Machine-learning estimates, not calculations

{"compound": "AgMg(110) deposited on polar orthorhombic hafnia-structured hafnium oxide (210)", "method": "ML-estimated r²SCAN+rVV10", "remark": "this method failed a lab check: a work of adhesion's change between two substrates", "interfacial work of separation [J/m^2]": 1.32}
{"compound": "Pm-3n V3Sb(100) on I4/mmm In(110)", "method": "ML-estimated r²SCAN+rVV10", "interfacial work of separation [J/m^2]": 2.32}
{"compound": "ilmenite-type calcium stannate (10-14) on top of cubic silicon(100)", "method": "ML-estimated r²SCAN+rVV10", "interfacial work of separation [J/m^2]": 1.77}
{"compound": "hexagonal titanium(0001) on top of orthorhombic SrCaSi(100)", "method": "ML-estimated r²SCAN+rVV10", "remark": "this method failed a lab check: work of separation", "interfacial work of separation [J/m^2]": 1.55}
{"compound": "Fd-3m YNi2(111) on P43212 SiO2(100)", "method": "ML-estimated r²SCAN+rVV10", "remark": "this method failed a lab check: work of separation", "interfacial work of separation [J/m^2]": 3.72}
{"compound": "α-Ti3AlC2(0001) on top of hexagonal niobium diboride (10-11)", "method": "ML-estimated r²SCAN+rVV10", "interfacial work of separation [J/m^2]": 4.4}
{"compound": "L12 VRh3(111) on top of bcc niobium(111)", "method": "ML-estimated r²SCAN+rVV10", "interfacial work of separation [J/m^2]": 4.39}
{"compound": "Cmcm ScSi(010) on P63/mmc Os(10-10)", "method": "ML-estimated r²SCAN+rVV10", "interfacial work of separation [J/m^2]": 3.8}
{"compound": "rhombohedral AgScO2(0001) on top of rocksaline MgMoN2(0001)", "method": "ML-estimated r²SCAN+rVV10", "interfacial work of separation [J/m^2]": 3.01}
{"compound": "delafossite PtCoO2(11-20) on top of tetragonal tellurium dioxide (101)", "method": "ML-estimated r²SCAN+rVV10", "remark": "this method failed a lab check: work of separation", "interfacial work of separation [J/m^2]": 1.41}
{"compound": "L10 NbIr(100) on top of monoclinic Ba2Bi2O5(10-1)", "method": "ML-estimated r²SCAN+rVV10", "remark": "this method failed a lab check: work of separation", "interfacial work of separation [J/m^2]": 2.39}
{"compound": "cubic Mo3Ge(100) on top of tetragonal niobium arsenide (001)", "method": "ML-estimated r²SCAN+rVV10", "interfacial work of separation [J/m^2]": 5.15}
{"compound": "delafossite PtCoO2(0001) on top of orthorhombic calcium titanate (100)", "method": "ML-estimated r²SCAN+rVV10", "remark": "this method failed a lab check: work of separation", "interfacial work of separation [J/m^2]": 2.42}
{"compound": "rhombohedral PdCoO2(0001) on top of β-W(111)", "method": "ML-estimated r²SCAN+rVV10", "interfacial work of separation [J/m^2]": 6.04}
{"compound": "tetragonal CoPt(001) on top of monoclinic Cu2SiSe3(010)", "method": "ML-estimated r²SCAN+rVV10", "remark": "this method failed a lab check: work of separation", "interfacial work of separation [J/m^2]": 2.75}
{"compound": "tetragonal Ca4Sb2O(001) on top of tetragonal tin dioxide (101)", "method": "ML-estimated r²SCAN+rVV10", "interfacial work of separation [J/m^2]": 1.58}
{"compound": "tetragonal NbPd3(001) on top of tetragonal copper zinc germanium sulfide (001)", "method": "ML-estimated r²SCAN+rVV10", "remark": "this method failed a lab check: work of separation", "interfacial work of separation [J/m^2]": 2.25}
{"compound": "orthorhombic cobalt digermanide (110) on top of rutile cobalt(II) fluoride (101)", "method": "ML-estimated r²SCAN+rVV10", "remark": "this method failed a lab check: work of separation", "interfacial work of separation [J/m^2]": 0.82}
{"compound": "cubic LaPb3(110) on top of cubic TiPtGe(110)", "method": "ML-estimated r²SCAN+rVV10", "remark": "this method failed a lab check: work of separation", "interfacial work of separation [J/m^2]": 2.03}
{"compound": "orthorhombic bismuth trifluoride (101) on top of α-Mg3Sb2(10-11)", "method": "ML-estimated r²SCAN+rVV10", "interfacial work of separation [J/m^2]": 0.97}
{"compound": "Pbam Y4C5(010) on F-43m ErNiSb(110)", "method": "ML-estimated r²SCAN+rVV10", "remark": "this method failed a lab check: work of separation", "interfacial work of separation [J/m^2]": 2.36}
{"compound": "fcc aluminum(100) on top of hexagonal vanadium phosphide (10-10)", "method": "ML-estimated r²SCAN+rVV10", "interfacial work of separation [J/m^2]": 2.09}
{"compound": "cubic erbium antimonide (100) on top of cubic LaNi2(111)", "method": "ML-estimated r²SCAN+rVV10", "interfacial work of separation [J/m^2]": 1.66}
{"compound": "cubic BaNbO3(110) on top of orthorhombic SRO(010)", "method": "ML-estimated r²SCAN+rVV10", "interfacial work of separation [J/m^2]": 1.48}